Approximate values: calculated results with some random noise added.

Modelling C in place of Ge or Si at the interface of Ge on Si(110) (1.59×10¹⁴ per cm²) with approximate r²SCAN, one finds that the energy relative to the main interface site (in place of Si, in the second atomic layer of Si) is 0.0 eV.
Note on As in place of Ge or Si at the interface of Si0.75Ge0.25 on Si(110) (1.19×10¹⁴ per cm²) (remark: the alloy is an ordered stand-in): energy relative to the main interface site (in place of Si, in the interior of Si) with approximate r²SCAN is about 0.07 eV.
According to approximate HSE, the energy relative to the main interface site (in place of P, in the interior of In0.5Ga0.5P) for Se in place of P at the interface of In0.5Al0.5P on In0.5Ga0.5P(001) (1.55×10¹⁴ per cm²) equals about 0.0 eV.
We consider substitutional Mn on the Al, Ga or In site at the In$_{0.5}$Al$_{0.5}$As/In$_{0.5}$Ga$_{0.5}$As(001) heterointerface (1.44·10¹⁴ at./cm²), for which the approximate r²SCAN energy relative to the main interface site (in place of Ga, in the second atomic layer of In0.5Ga0.5As) is about 0.02 eV.
Property: energy relative to the main interface site (in place of Si, in the interior of Si0.75Ge0.25); system: B substituting for Ge or Si at the Si$_{0.75}$Ge$_{0.25}$/Si(110) heterointerface (1.19·10¹⁴ at./cm²) (remark: the alloy is an ordered stand-in); approximate r²SCAN value: about 0.03 eV.
In the case of bismuth sitting on arsenic or phosphorus sites where the In$_{0.5}$Al$_{0.5}$As layer meets the underlying InP(001) (1.43·10¹⁴ at./cm²), the energy relative to the main interface site (in place of As, in the interior of In0.5Al0.5As) from approximate r²SCAN is 0.07 eV.
The value we adopt for the approximate r²SCAN energy relative to the main interface site (in place of P, in the second atomic layer of InP) of sulfur sitting on arsenic or phosphorus sites where the In$_{0.5}$Al$_{0.5}$As layer meets the underlying InP(001) (1.43·10¹⁴ at./cm²) is about 0.0 eV.
